a-(Y2O3)0.403(Al2O3)0.21(HfO2)0.387 | ML-r²SCAN (remark: a learned potential made the glass) | static dielectric constant: 16.6
amorphous Si48Ta38Sc14 oxide | ML-r²SCAN (remark: a learned potential made the glass) | static dielectric constant: 9.1
a-Hf0.63Zr0.37O0.428N1.048 | ML-r²SCAN (remark: a learned potential made the glass) | static dielectric constant: 28.0
a-(ZnO)0.53(TeO2)0.44(SiO2)0.03 | ML-r²SCAN (remark: a learned potential made the glass) | static dielectric constant: 15.4
a-(SiO2)0.6(CaO)0.33(SrO)0.07 | ML-r²SCAN (remark: a learned potential made the glass) | static dielectric constant: 7.7
amorphous Ti69Sr31 oxide | ML-r²SCAN (remark: a learned potential made the glass) | static dielectric constant: 21.3
a-Si0.9Al0.1O1.232N0.479 | ML-r²SCAN (remark: a learned potential made the glass) | static dielectric constant: 5.35
amorphous Mo79Te21 oxide | ML-r²SCAN (remark: a learned potential made the glass) | static dielectric constant: 17.1
a-(La2O3)0.274(ZrO2)0.369(HfO2)0.178(SiO2)0.178 | ML-r²SCAN (remark: a learned potential made the glass) | static dielectric constant: 20.8
amorphous Mn56Y44 oxide | ML-r²SCAN (remark: a learned potential made the glass) | static dielectric constant: 15.5
a-Si0.67B0.33O0.937N0.599 | ML-r²SCAN (remark: a learned potential made the glass) | static dielectric constant: 4.95
amorphous Hf56Sr20Al13Zr11 oxide | ML-r²SCAN (remark: a learned potential made the glass) | static dielectric constant: 16.4
amorphous Hf46Al35Ti19 oxide | ML-r²SCAN (remark: a learned potential made the glass) | static dielectric constant: 16.9
a-Zn24As41Te23S12 | ML-r²SCAN (remark: a learned potential made the glass) | static dielectric constant: 17.0
a-(HfO2)0.78(B2O3)0.22 | ML-r²SCAN (remark: a learned potential made the glass) | static dielectric constant: 13.4
a-(SiO2)0.497(CaO)0.291(Al2O3)0.115(B2O3)0.097 | ML-r²SCAN (remark: a learned potential made the glass) | static dielectric constant: 6.65
a-Si0.82Mg0.1Sr0.08O1.661N0.106 | ML-r²SCAN (remark: a learned potential made the glass) | static dielectric constant: 5.45
amorphous Al67Sn33 oxynitride with 8% N | ML-r²SCAN (remark: a learned potential made the glass) | static dielectric constant: 11.4
amorphous Hf75Si15Ba10 oxide | ML-r²SCAN (remark: a learned potential made the glass) | static dielectric constant: 15.2
amorphous Co44La29Al27 oxide | ML-r²SCAN (remark: a learned potential made the glass) | static dielectric constant: 16.0
a-(HfO2)0.913(In2O3)0.06(Al2O3)0.027 | ML-r²SCAN (remark: a learned potential made the glass) | static dielectric constant: 18.4
a-(Bi2O3)0.449(SiO2)0.551 | ML-r²SCAN (remark: a learned potential made the glass) | static dielectric constant: 17.3
a-Si0.9Zr0.1O1.714N0.19 | ML-r²SCAN (remark: a learned potential made the glass) | static dielectric constant: 4.98
a-(ZnO)0.79(SnO2)0.13(WO3)0.08 | ML-r²SCAN (remark: a learned potential made the glass) | static dielectric constant: 14.6